Estimates, from a fitted model

Columns: ML-estimated direct gap E_g^d [eV]; ML-estimated bulk modulus K [gigapascals]; ML-estimated band gap [eV]; ML-estimated formation enthalpy [eV/atom]; ML-estimated θ_D [K]
Cs4Ge3Se8: 2.3, 13.2, 2.2, -0.92, 126
Hf2Tl6TeSe6: 1.1, 27.6, 0.9, -0.79, 129
iron(III) sulfide (R-3c, rhombohedral): 0.9, 81, 0.66, -0.54, 428
SrCsAsO₄: 6.1, 49.1, 5.3, -2.40, 294
In₀.₉₆Al₀.₀₄AgSe₂: 1.2, 45.0, 1.3, -0.48, 169
Cd₄MgS₅: 3.0, 60, 2.9, -0.95, 230
Eu₄P₂O: 0.9, 58, 0.71, -1.87, 252
aluminum monoxide: 4.0, 127, 3.6, -2.82, 656
Os₂Cd₂Se₇: 0.49, 65, 0.45, -0.36, 205
VLi₆KO₆: 4.6, 63, 3.7, -2.30, 580
Ca7Re6O21: 0.57, 175, 0.13, -2.42, 480
gallium monoxide: 3.8, 95, 3.4, -1.99, 375
Cs₂AgBiBr₄.₆₁I₁.₃₉: 2.4, 21.9, 2.2, -1.19, 131
TlNb₂Rb₃Se₁₂: 1.7, 19.5, 1.4, -0.78, 158
ErTe₂O₄: 3.6, 59, 3.0, -2.05, 265
DyK₃Cl₆: 6.9, 16.8, 6.3, -2.42, 194
Ba₃B₂Se₁₂: 2.2, 23.0, 2.1, -0.96, 177
MnH₁₀P₂OCl₅: 4.3, 13.7, 4.0, -0.72, 227
CuAgF3: 3.2, 65, 2.9, -1.57, 257
F₂₀HgS₃: 6.6, 8.7, 6.0, -1.78, 146
Bi₂Sn₃H₁₈I₉N₃: 2.1, 12.6, 1.2, -0.33, 142
Pt0.97S1.8Se0.2: 1.3, 51, 0.9, -0.37, 247
Ba₀.₀₅TlFe₀.₉₅S₂: 1.2, 33.2, 1.0, -0.54, 187
SnS₀.₉₄Se₀.₀₆: 1.3, 34.6, 1.1, -0.51, 222
ZnSc₀.₆Ga₁.₄O₄: 4.7, 182, 4.3, -2.54, 537
Cr₀.₀₃Ni₀.₉₇WO₄: 2.9, 174, 2.9, -1.96, 434